ML estimates for materials that may not exist (not first-principles results)

Compound	Symmetry	System	Theory	Remark	Result
CsNi2In9 intermetallic	P6/mmm, hexagonal	(21-30) face	ML-RPBE	-	energy of nitrogen adsorption with the revised Perdew–Burke–Ernzerhof (RPBE) functional 0.76 eV
CeNiCu intermetallic	Pnma, orthorhombic	-	ML-r2SCAN	without LO-TO splitting	highest Γ-point phonon frequency 198 1/cm
MnRhAl2 intermetallic	P4/mmm, tetragonal	(001) face	ML-r2SCAN	-	surface formation energy 1.93 J/m2
Cs4ScH6N2ClF4	P2/m, monoclinic	-	ML-r2SCAN+rVV10	-	formation energy -1.90 eV per atom